ML-r2SCAN+rVV10 predicts that Rh2P (111) [Fm-3m]/MgSe (100) [Fm-3m] (remark: this method failed a lab check) has a work of separation of 1.14 J/m².
ML-r2SCAN+rVV10 predicts that I-42m Cu2ZnGeSe4(001) on Fd-3m Ge(100), fit 2 (remark: this method failed a lab check) has a work of separation of 0.88 J/m².
ML-r2SCAN+rVV10 predicts that TiSi2 (111) [Fddd]/CuSe2 (101) [Pnnm] (remark: this method failed a lab check) has a work of separation of 1.48 J/m².
ML-r2SCAN+rVV10 predicts that AlGaN2 (110) [Pmc2_1] [wurtzite (10-10)]/AlSb (110) [F-43m] (remark: this method failed a lab check) has a work of separation of 1.24 J/m².
ML-r2SCAN+rVV10 predicts that KZnF3 (100) [Pm-3m]/Au2O3 (110) [Fdd2] (remark: this method failed a lab check) has a work of separation of 1.32 J/m².
ML-r2SCAN+rVV10 gives Fm-3m ZrO2(111) on Fm-3m NiSi2(111) (remark: this method failed a lab check) a work of separation of 1.29 J/m².
ML-r2SCAN+rVV10 gives Fm-3m LaSe(100) on Fm-3m NaBr(110) (remark: this method failed a lab check) a work of separation of 0.45 J/m².
ML-r2SCAN+rVV10 gives ZrSiO4 (110) [I4_1/amd]/SrZnF4 (101) [I4_1/a] (remark: this method failed a lab check) a work of separation of 1.27 J/m².